Neural-network predictions for materials that may not exist (not first-principles results).

When Ga$_{3}$MoZr [I$\bar{4}$3m, #217] is calculated with ML-r2SCAN meta-GGA, the incompressibility is 139 GPa.
When Pd2Ag2Si [I4/mmm] is calculated with ML-r2SCAN meta-GGA, the incompressibility is 141 GPa.
We ran ML-r2SCAN meta-GGA on SrCaGa4 [P6/mmm] and found that its incompressibility is 48.5 GPa.
When Ni$_{3}$Fe$_{4}$In$_{2}$Y$_{12}$ [P6/mmm, #191] is calculated with ML-r2SCAN meta-GGA, the incompressibility is 61 GPa.
We ran ML-r2SCAN meta-GGA on Nb$_{2}$AgO$_{6}$ [Pbcn, #60] and found that its incompressibility is 123 GPa.
We ran ML-r2SCAN meta-GGA on Ho2GaS [Cmcm] and found that its incompressibility is 89 GPa.
When CrZrTaO6 [P-42m] is calculated with ML-r2SCAN+U, the incompressibility is 225 GPa.
We ran ML-r2SCAN meta-GGA on VNa$_{2}$F$_{5}$ [C2/c, #15] and found that its incompressibility is 49.1 GPa.